# Values estimated by a neural network for real and hypothetical materials

BPd$_{7}$Ta$_{4}$ (space group No. 139) by ML-r2SCAN → minimum principal-axis bare plasma energy ħω_p,min 2.37 eV
Ca$_{14}$Ga$_{4}$HfPd$_{5}$Zn (space group No. 38) by ML-r2SCAN → minimum principal-axis bare plasma energy ħω_p,min 1.62 eV
CoMn$_{2}$Ti (space group No. 131) by ML-r2SCAN → minimum principal-axis bare plasma energy ħω_p,min 2.56 eV
Co$_{2}$Ni$_{15}$Y$_{2}$ (space group No. 166) by ML-r2SCAN → minimum principal-axis bare plasma energy ħω_p,min 3.21 eV
O$_{2}$Rh$_{2}$Sr (space group No. 70) by ML-r2SCAN → minimum principal-axis bare plasma energy ħω_p,min 0.82 eV
Al$_{4}$MgRu (space group No. 51) by ML-r2SCAN → minimum principal-axis bare plasma energy ħω_p,min 3.37 eV
Cu$_{2}$Ga$_{3}$NiScTi$_{2}$ (space group No. 38) by ML-r2SCAN → minimum principal-axis bare plasma energy ħω_p,min 1.91 eV
Mg2Ti11CuC5N6 (space group I-4m2) by ML-r2SCAN → minimum principal-axis bare plasma energy ħω_p,min 1.72 eV
AgIn$_{4}$V$_{5}$ (space group No. 123) by ML-r2SCAN → minimum principal-axis bare plasma energy ħω_p,min 1.46 eV
Au$_{18}$Cu$_{4}$Mn$_{4}$Pd$_{3}$ (space group No. 123) by ML-r2SCAN → minimum principal-axis bare plasma energy ħω_p,min 4.97 eV
Ga$_{2}$HfZr$_{2}$ (space group No. 127) by ML-r2SCAN → minimum principal-axis bare plasma energy ħω_p,min 2.80 eV
Co$_{4}$InO$_{3}$ (space group No. 25) by ML-r2SCAN → minimum principal-axis bare plasma energy ħω_p,min 0.82 eV
Ti3C2Sb (space group P63/mmc) by ML-r2SCAN → minimum principal-axis bare plasma energy ħω_p,min 3.17 eV
Al$_{5}$Ga$_{4}$Pt$_{4}$ (space group No. 87) by ML-r2SCAN → minimum principal-axis bare plasma energy ħω_p,min 4.13 eV
Co$_{2}$GaGdMo$_{2}$Pt (space group No. 82) by ML-r2SCAN → minimum principal-axis bare plasma energy ħω_p,min 1.70 eV
Co$_{3}$Ga$_{4}$La$_{3}$Sc$_{2}$ (space group No. 19) by ML-r2SCAN → minimum principal-axis bare plasma energy ħω_p,min 1.29 eV
Ta5Mo3 (space group P4/mmm) by ML-r2SCAN → minimum principal-axis bare plasma energy ħω_p,min 5.59 eV
BaZr6AlSi2 (space group P-62m) by ML-r2SCAN → minimum principal-axis bare plasma energy ħω_p,min 1.48 eV
BaPd$_{4}$Ru (space group No. 51) by ML-r2SCAN → minimum principal-axis bare plasma energy ħω_p,min 1.97 eV
Al$_{6}$BaPt (space group No. 123) by ML-r2SCAN → minimum principal-axis bare plasma energy ħω_p,min 3.67 eV
AgAl$_{2}$Bi$_{3}$ (space group No. 123) by ML-r2SCAN → minimum principal-axis bare plasma energy ħω_p,min 4.54 eV
BiCu$_{3}$GaPd$_{6}$ (space group No. 123) by ML-r2SCAN → minimum principal-axis bare plasma energy ħω_p,min 4.04 eV
Ag$_{2}$MnSSe$_{3}$ (space group No. 194) by ML-r²SCAN+rVV10 → minimum principal-axis bare plasma energy ħω_p,min 2.03 eV
Au$_{2}$In$_{7}$Sr$_{3}$ (space group No. 166) by ML-r2SCAN → minimum principal-axis bare plasma energy ħω_p,min 4.25 eV
CoNi$_{2}$Sc$_{4}$ (space group No. 166) by ML-r2SCAN → minimum principal-axis bare plasma energy ħω_p,min 3.12 eV
SbTi$_{3}$ (space group No. 59) by ML-r2SCAN → minimum principal-axis bare plasma energy ħω_p,min 2.10 eV
La$_{3}$SiY$_{2}$ (space group No. 71) by ML-r²SCAN+rVV10 → minimum principal-axis bare plasma energy ħω_p,min 2.16 eV
Mg$_{3}$Ni$_{2}$Rh$_{4}$Sr$_{6}$ (space group No. 71) by ML-r2SCAN → minimum principal-axis bare plasma energy ħω_p,min 2.11 eV
AsC$_{2}$Ti$_{4}$Zn (space group No. 187) by ML-r2SCAN → minimum principal-axis bare plasma energy ħω_p,min 2.14 eV
Al$_{2}$Au$_{3}$Zn$_{2}$ (space group No. 2) by ML-r2SCAN → minimum principal-axis bare plasma energy ħω_p,min 5.98 eV
Bi$_{2}$Ni$_{2}$Si$_{3}$ (space group No. 63) by ML-r2SCAN → minimum principal-axis bare plasma energy ħω_p,min 2.89 eV
Al$_{6}$Fe$_{4}$Mg$_{12}$Pd$_{3}$Rh (space group No. 65) by ML-r2SCAN → minimum principal-axis bare plasma energy ħω_p,min 2.25 eV